Surrogate-model predictions

ML-HSE06 gives the La_Hf-O_i complex in monoclinic HfO2 [P21/c] a binding energy at E_F = the conduction band's bottom of 0.17 eV.
surrogate HSE06 predicts that a nearest-neighbor pair of magnesium at a zirconium site and copper substituting for zirconium in zircon, ZrSiO4 has a binding energy of the complex formed via Cu_Zr(-1) + Mg_Zr(0) → Cu_Zr–Mg_Zr(-1) of 0.92 eV.
surrogate HSE06 predicts that substitutional La on the Zr site and the Co_i defect side by side in monoclinic ZrO2 (remark: shallow levels aren't counted) has a +2/+1 charge-state transition energy above the VBM of 1.42 eV.
estimated HSE06 gives the Fe-on-Al substitution and one Fe atom in place of a host Al atom side by side in α-Al2O3 (remark: shallow levels aren't counted) a +2/+1 level, VBM-referenced of 0.64 eV.
ML-estimated HSE06 gives a complex of In substituting for Al and O at a N site in wurtzite AlN a binding energy associated with In_Al(0) + O_N(-1) → In_Al–O_N(-1) of 1.22 eV.
ML-HSE06 predicts that Y substituting for Ga beside Y replacing a Ga atom in wurtzite GaN has a binding energy (positive if they attract) (Fermi level at the valence band's top) of -0.11 eV.
ML-estimated HSE06 predicts that Cl on Se's site next to Y on Zn's site in zinc-blende ZnSe (remark: shallow levels aren't counted) has a transition level above valence band (+2/0) of 2.19 eV.
ML-HSE06 predicts that a nearest-neighbor pair of Sn on the Sc site and substitutional I on the O sublattice in bixbyite Sc2O3 (remark: shallow levels aren't counted) has a +2/0 level relative to the VBM of 3.95 eV.
estimated HSE06 predicts that the P_C-Be_i complex in C [Fd-3m] has a complex binding energy, P_C(0) + Be_i(0) → P_C–Be_i(0) of 0.84 eV.
surrogate HSE06 gives the Cu_i-H_i pair in β-Ga2O3 a binding energy (positive if they attract) (between neutral defects) of 1.01 eV.
ML-predicted HSE06 predicts that the nearest-neighbour configuration of P at a site normally held by Si and the Ga_Si substitutional defect in β-Si3N4 [P63/m] has a binding energy of the +1 complex of 0.27 eV.
ML-estimated HSE06 gives the 1NN complex of the P-on-La substitution with Ge on the La sublattice in hexagonal La2O3 [P-3m1] (remark: shallow levels aren't counted) a -1/-3 thermodynamic level below the CBM of 0.93 eV.
ML-estimated HSE06 predicts that the Ag_Sr-Cu_i complex in tetragonal SrTiO3 has a binding energy of the complex formed via Ag_Sr(-1) + Cu_i(+1) → Ag_Sr–Cu_i(0) of 0.43 eV.
ML-HSE06 predicts that Ga on Mo's site next to interstitial C in 2H-MoS2 [P63/mmc] has a binding energy of the -1 complex of 2.71 eV.
ML-r2SCAN gives N substituting Ni and migrating via a Ni vacancy in fluorite-type NiSi2 a rate-limiting migration barrier of 2.78 eV.
surrogate HSE06 predicts that interstitial H beside substitutional Ti on the Zn sublattice in zinc-blende ZnTe has a binding energy (positive if they attract) (Ti_Zn(0) + H_i(-1) → Ti_Zn–H_i(-1)) of 0.26 eV.
ML-predicted r2SCAN predicts that interstitial Cr [+1] in rutile TiO2 has a migration energy of 1.21 eV.
ML-predicted HSE06 gives substitutional Zn on the In site and an extra O atom between lattice sites on neighbouring sites in cubic InP [F-43m] a binding energy with the Fermi level at the valence band's top of 0.12 eV.
surrogate HSE06 gives an interstitial vanadium atom next to substitutional fluorine on the oxygen site in low quartz (O<sub>2</sub>Si) a binding energy E<sub>b</sub> (neutral pair from neutral constituents, energy released on pairing) of 3.01 eV.
ML-HSE06 predicts that a complex of interstitial Mn and interstitial Ni in diamond cubic Si has a pair binding energy at total charge +2 of 0.22 eV.
ML-predicted r2SCAN gives diffusing La interstitials in charge state +3 in YOF [R-3m] (rhombohedral) a migration barrier of 2.34 eV.
ML-estimated HSE06 gives a complex of a Ga atom occupying an Al site and Ga at an Al site in zinc-blende AlAs a E_B (neutral) of 0.01 eV.
estimated HSE06 gives a complex of selenium at a silicon site and titanium replacing a silicon atom in 4H-SiC (remark: shallow levels aren't counted) a transition level for +1/0 relative to the VBM of 2.12 eV.
estimated r2SCAN predicts that Mn(i)^0 in quartz-type GeO2 has a migration enthalpy of 0.41 eV.